crystal & functional & remark & formation energy [eV per atom] \\
\hline
amorphous tungsten-boron (66 at.% W and 34 at.% B) & ML-r2SCAN & a learned potential made the glass & 0.1 \\
amorphous La/Mg-doped SiO$_{2}$ (7 cation % La and 6 cation % Mg) & ML-r2SCAN+rVV10 & a learned potential made the glass & -3.0 \\
amorphous Ti62Y20Hf18 oxide & ML-r2SCAN+rVV10 & a learned potential made the glass & -3.5 \\
non-crystalline Zn18.4Si9Ga8.6Sn4.9O59.1 & ML-r2SCAN+rVV10 & a learned potential made the glass & -2.1 \\
amorphous Al88Nb12 oxide & ML-r2SCAN+rVV10 & a learned potential made the glass & -3.2 \\
non-crystalline Al16.6Zr10.5Ge9O63.9 & ML-r2SCAN+rVV10 & a learned potential made the glass & -2.9 \\
non-crystalline Hf14.6Y8.2Si7.5Al5.3O64.4 & ML-r2SCAN+rVV10 & a learned potential made the glass & -3.5 \\
amorphous Se38N21H41 at 2.495 g/cm³ & ML-r2SCAN+rVV10 & a learned potential made the glass & 0.0 \\
amorphous zirconium-titanium-boron-phosphorus (63 at.% Zr, 8 at.% Ti, 7 at.% B and 22 at.% P) & ML-r2SCAN & a learned potential made the glass & -0.7 \\
non-crystalline magnesium-tellurium-selenium (59 at.% Mg, 25 at.% Te and 16 at.% Se) & ML-r2SCAN+rVV10 & a learned potential made the glass & -0.9 \\
non-crystalline germanium-arsenic-selenium (21 at.% Ge, 40 at.% As and 39 at.% Se) & ML-r2SCAN+rVV10 & a learned potential made the glass & 0.0 \\
non-crystalline Ti31.3Mg8.8O36.5N23.3 & ML-r2SCAN+rVV10 & a learned potential made the glass & -2.5 \\
amorphous Si7Se72Te21 & ML-r2SCAN+rVV10 & a learned potential made the glass & 0.0 \\
non-crystalline Hf24.7La12.3Si2.8O33.7N26.5 & ML-r2SCAN+rVV10 & a learned potential made the glass & -2.8 \\
amorphous Si91Zr6Nb3 oxide & ML-r2SCAN+rVV10 & a learned potential made the glass & -3.0 \\
non-crystalline indium-gallium-selenium (11 at.% In, 10 at.% Ga and 79 at.% Se) & ML-r2SCAN+rVV10 & a learned potential made the glass & -0.2 \\
non-crystalline Si:H (62 at.% Si and 38 at.% H, density 1.885 g/cm³) & ML-r2SCAN+rVV10 & a learned potential made the glass & 0.2 \\
a-Ti-Y-O (cation ratio Ti:Y = 64:36) & ML-r2SCAN+rVV10 & a learned potential made the glass & -3.6 \\
non-crystalline P23.2Sr9.5O67.4 & ML-r2SCAN+rVV10 & a learned potential made the glass & -2.7 \\
amorphous P46Se54 & ML-r2SCAN+rVV10 & a learned potential made the glass & 0.0 \\
amorphous Ge55Sb22Te23 & ML-r2SCAN+rVV10 & a learned potential made the glass & 0.1 \\
amorphous Si72Ge16Mg12 oxide & ML-r2SCAN+rVV10 & a learned potential made the glass & -2.7 \\
amorphous cobalt-aluminum-iron-boron (48 at.% Co, 18 at.% Al, 15 at.% Fe and 19 at.% B) & ML-r2SCAN & a learned potential made the glass & -0.1 \\
non-crystalline silicon-sulfur (51 at.% Si and 49 at.% S) & ML-r2SCAN+rVV10 & a learned potential made the glass & -0.4 \\